ML-r2SCAN+rVV10 gives Si16H12I2N4 (Ccc2) an effective mass of a hole (m*$_{h}$) of 1.3 m0.

ML-r2SCAN predicts that monoclinic BeCd(CO$_{2}$)$_{4}$·2H$_{2}$O (#15) has an effective mass of a hole (m*$_{h}$) of 6 m0.

ML-r2SCAN predicts that monoclinic BaCa$_{4}$Ho$_{2}$Zn$_{2}$O$_{10}$ (#12) has an effective mass of a hole (m*$_{h}$) of 1.9 m0.

ML-r2SCAN+rVV10 gives monoclinic CsAgHfSeS$_{2}$ (#11) an effective mass of a hole (m*$_{h}$) of 0.8 m0.

ML-r2SCAN+U predicts that Cs6Mn4TlPb2Cl19 (F-43m) has an effective mass of a hole (m*$_{h}$) of 2.0 m0.

ML-r2SCAN predicts that trigonal Cs$_{2}$Bi$_{2}$Ga$_{2}$O$_{7}$ (#164) has an effective mass of a hole (m*$_{h}$) of 11 m0.

ML-r2SCAN gives tetragonal Cs$_{2}$BeMoO$_{4}$ (#82) an effective mass of a hole (m*$_{h}$) of 6 m0.

ML-r2SCAN+rVV10 predicts that triclinic C$_{10}$H$_{18}$N$_{2}$O$_{7}$Zn (#2) has an effective mass of a hole (m*$_{h}$) of 10 m0.